Machine-learning estimates, not calculations

## zinc-blende gallium(III) arsenide, S–Ni complex (S_As–Ni_Ga)
ML-estimated HSE06 results
pairing energy for (Ni_Ga–S_As) (q = 0) formed from Ni_Ga (q = -1) + S_As (q = +1) (positive = bound): 0.53 eV

## cubic ZnSe (zinc(II) selenide) (F-43m, no. 216), diffusion of interstitial Mo, zinc-blende, neutral charge state
ML-predicted r2SCAN results
migration barrier: 0.91 eV

## cubic GaP (gallium(III) phosphide) (F-43m, no. 216), diffusion of interstitial Pt, zinc-blende, neutral charge state
estimated r2SCAN results
migration barrier: 0.66 eV

## monoclinic hafnia, Na–Sc complex (Na_i–Sc_Hf)
ML-predicted HSE06 results
pairing energy for neutral pair from neutral constituents (positive = bound): 5.48 eV

## tetragonal ZrO2 (zirconium dioxide) (P4_2/nmc, no. 137), diffusion of interstitial Au, tetragonal, 1- charge state
ML-r2SCAN results
migration barrier: 1.31 eV

## wurtzite gallium(III) nitride (P6_3mc, no. 186), Y–Mn complex (Y_Ga–Mn_Ga)
ML-estimated HSE06 results
pairing energy for (Mn_Ga–Y_Ga) (q = +2) formed from Mn_Ga (q = +2) + Y_Ga (q = 0) (positive = bound): 0.22 eV

## CuAu-I ordered InGaAs2, Sc–In complex (Sc_In–In_As), modeled as an ordered alloy
estimated HSE06 results
remark: shallow levels aren't counted
transition level ε(0/-) measured from the VBM: 0.47 eV

## wurtzite aluminum nitride (P6_3mc, no. 186), Ta–Ca complex (Ta_Al–Ca_Al)
surrogate HSE06 results
remark: shallow levels aren't counted
transition level ε(+/0) measured from the VBM: 4.08 eV

## 4H-silicon carbide, complex of a vanadium atom occupying a Si lattice site and a Mg atom occupying a C lattice site
ML-predicted HSE06 results
remark: shallow levels aren't counted
transition level ε(+/0) measured down from the CBM: 2.17 eV

## cubic W (tungsten) (Im-3m, no. 229), vacancy-mediated Bi diffusion on the W sublattice, bcc
ML-estimated r2SCAN results
migration barrier: 2.27 eV

## cubic BAs (boron arsenide) (F-43m, no. 216), vacancy-mediated Mn diffusion on the B sublattice, zinc-blende, 2- charge state
estimated HSE06 results
migration barrier: 3.43 eV

## cubic BN (boron nitride) (F-43m, no. 216), Ta–Na complex (Ta_B–Na_B)
ML-HSE06 results
pairing energy for (Na_B–Ta_B) (q = -1) formed from Na_B (q = -2) + Ta_B (q = +1) (positive = bound): 1.96 eV